Estimated by a model fitted to DFT

Crystal; Functional; Remark; Separation work [J/m2]
P42/mnm Ti2N(210) on F-43m CuCl(110); surrogate r2SCAN+rVV10; this method failed a lab check: work of separation; 2.3
LuVO₄(100)/TiO₂(110) [P4₂/mnm] interface; surrogate r2SCAN+rVV10; -; 1.5
P6/mmm YB2(10-11) on Fmmm Cs2P3(001); surrogate r2SCAN+rVV10; this method failed a lab check: work of separation; 0.4
BP(100)/Rb₂PbCl₆(100) interface; surrogate r2SCAN+rVV10; -; 0.4
Cu(110)/K₃As(0001) interface; surrogate r2SCAN+rVV10; this method failed a lab check: work of separation; 0.9
Fd-3m Ge(110) on Pnma LaCrO3(001); surrogate r2SCAN+rVV10; -; 1.5
Ag₂O(100)/PrOBr(001) interface; surrogate r2SCAN+rVV10; -; 0.6
Ta₂AlC(0001)/Ir(111) interface; surrogate r2SCAN+rVV10; -; 6.6